BaScGa [P4/nmm]
functional: ML-DFT-r2SCAN
energy of formation: -0.46 eV per atom

NbSb3O8 [No. 2], (100) slab
functional: ML-r2SCAN+rVV10
ionization potential: 5.99 eV

Cs4B6Bi5Sb6 [No. 146]
functional: ML-DFT-HSE06
estimated band gap: 1.02 eV

amorphous Si-La-Al-O-N (cation ratio Si:La:Al = 47:37:16, N/(N+O) = 0.2)
functional: an ML model of a learned potential
density: 4.30 g/cm³

Hf6Sn2Si [P-62m]
functional: ML-DFT-r2SCAN
estimated band gap: 0.00 eV

Tl4GaBr5 [No. 139]
functional: ML-r2SCAN+rVV10
mean electron mass: 0.34 electron masses

In0.75Al0.1875Ga0.0625P–In0.625Al0.375As0.5P0.5 heterointerface on a (001) InP substrate
functional: ML-HSE06 + spin-orbit coupling
remark: this method failed a lab check
hole barrier from the first layer into the second: -0.10 eV

AlCdIn8Sb2As9 [No. 49], (102) slab
functional: ML-r2SCAN+rVV10
ionization potential: 4.87 eV

Sc5Ir2 [No. 15], (100) slab
functional: ML-DFT-r2SCAN
surface energy: 1.39 J/m²

Ca2Cu3Ni6Ir [No. 119]
functional: ML-DFT-r2SCAN
plasma frequency: 2.82 eV

Ba5In3HfTa3O18 [P2/m]
functional: ML-DFT-r2SCAN
mean electron mass: 1.48 electron masses

CaScNi4S2O13 [No. 4]
functional: ML-r2SCAN+U
remark: without LO-TO splitting
top optical phonon: 1104 cm⁻¹